Estimates, from a fitted model

# ML-estimated band gap [eV]; ML-estimated Debye θ [K]; ML-estimated energy of formation [eV/atom]
Ta$_{2}$Sr$_{3}$Se$_{3}$ = 0.86, 220, -1.41
GeBi$_{4}$Te$_{6.93}$S$_{0.07}$ = 0.20, 150, -0.20
Li2Yb4O7 = 4.10, 400, -3.35
Pb$_{0.73}$Sr$_{0.27}$Se = 0.96, 190, -0.95
In$_{2}$Nb$_{6}$Ca$_{5}$Cs$_{2}$O$_{24}$ = 3.84, 410, -2.91
HgGa$_{2}$Cd$_{2}$Se$_{4}$S$_{2}$ = 1.99, 200, -0.67
IrCdVO$_{6}$ = 0.76, 360, -1.53
CsBiSe$_{2}$O$_{8}$ = 3.49, 220, -1.13
Si0.53P0.47 = 1.94, 370, -0.31
Na2Zn2.95Mn0.05Se4O12 (space group C2/c) = 4.51, 300, -1.39
Al$_{0.97}$In$_{0.03}$N = 5.65, 900, -1.58
MgBi$_{2}$Te$_{4}$ = 0.31, 180, -0.40
CdSe$_{0.9}$S$_{0.1}$ = 1.74, 180, -0.73
SrAg1.7Cu0.3SnS4 = 1.73, 210, -0.87
Si$_{0.8}$Ge$_{0.2}$C$_{2}$ = 2.87, 1000, -0.04
Li$_{4.06}$Na$_{0.94}$NCl$_{2}$ = 3.16, 440, -1.27
TiIr$_{0.95}$Pt$_{0.05}$Sb = 1.85, 300, -0.83
Ba$_{0.1}$Sr$_{0.9}$Si$_{2}$ = 0.72, 370, -0.42
Cu2ZnSnO2.9Se1.1 = 1.12, 290, -1.06
Ga$_{1.92}$Fe$_{0.08}$O$_{3}$ (space group #12) = 4.21, 560, -2.22
ScRuBr3O11 = 2.39, 270, -0.64
NaSbP$_{2}$S$_{1.5}$O$_{4.5}$ = 3.56, 280, -1.76
AgRb$_{2}$IBr$_{2}$ = 3.35, 120, -1.43
GaBa$_{3}$S$_{4}$I = 3.44, 210, -1.99